ML-GGA-PBEsol predicts that Ca4CuPIr4 [Pmmn] has a bulk modulus of 100 GPa.

ML-r²SCAN gives Sc3NiGe2 [Pnma, #62] a bulk modulus of 97 GPa.

ML-r2SCAN+rVV10 predicts that TiTa3N6 [P2_1/m, #11] has a bulk modulus of 294 GPa.

ML-r²SCAN gives CuHf2S4 [P42/mbc] a bulk modulus of 94 GPa.